Predictions of a model fitted to DFT for known or invented materials.

Cu(O) alloy at 650 K by ML-r²SCAN => ΔG_seg (bulk → GB) -0.83 eV